Estimates, from a fitted model

ML-estimated forbidden gap [eV]
CuO8Ta3 (P21/c), 2.05
As0.25P0.75S, 2.60
Sn0.997Se0.94S0.06, 0.87
Gd2AsO4(PO4), 6.44
Nd2BeS4, 2.69
Rb6ZnSe4, 2.66
CdCu2SnO4, 1.59
AsPbSe3 (P21/c), 1.25
CaLa3GaS7, 2.90
ErB4Mo, 0.39
Tl2Cu3Se5.97S0.03O18, 2.68
MoNi0.03Se1.97 (P63/mmc), 1.40
CdS0.76Se0.24, 2.21
Tl0.12Cs1.88Fe3S4, 0.88
Ho2Ge2Se7, 1.58
Rb2Ti3O7, 3.41
Ba0.7Sr0.3Si2, 1.25
Zn2BiAsO6, 3.04
Rb2Ba2CoSe2O2, 1.86
SrGeAlN3, 3.68
Pb0.8Ba0.2S, 1.29
In0.1Ga1.9O3, 4.78
Ba3Ho2P3AsS16, 3.01
K2CoBr0.45I3.55, 2.76